Task: estimate the ML-PBEsol+U result for TcCl3 [C2/m] (remark: without LO-TO splitting).
Answer: highest phonon wavenumber at q = 0 (without LO–TO splitting) 362 1/cm